Estimates, from a fitted model

# ML-estimated electrical resistivity [μΩ cm]; ML-estimated Debye temperature Θ_D [kelvin]
Ir0.97Te1.2O0.8 [Pa-3] | 110, 240
LiFe2C | 120, 460
LaAl1.61Si0.39 | 78, 360
BiCa | 32, 170
InScGe | 40, 300
Nb2.97Ni0.03Sb | 90, 350
LuAu1.72Si0.28 | 71, 190
Ce2CrSiPt | 240, 230
Ca3P | 23, 300
AgNb | 18, 290
Dy3Ni10B2Co3 | 34, 390
Co2LuGe2 | 31, 350
Bi3Ca | 52, 120
CoB3N | 69, 820
Zn5Ti2 | 32, 370
SmSi4Ni9 [I4/mcm] | 80, 420
Ca4CePt | 50, 190
Ni4SrSi12 | 67, 550
Al9Ni2Sc | 26, 510
Fe2TmSi2 | 90, 410
Fe2Cr10Nd | 120, 410
NbSiS | 90, 480
Li2HfCrB10 | 64, 780
Co0.99Ni0.01Te1.77 | 90, 270
NdNaIn | 120, 200
La0.5Ca0.5B6 | 21, 900
Ca0.9Eu0.1Cu1.86P2 | 51, 330
LuGa2Pd3 | 32, 280
ZrMoTiNbCeC5 | 100, 560
SCo3 | 130, 380
YPtPb | 69, 220
RhSrSb3 [Pbcm] | 110, 220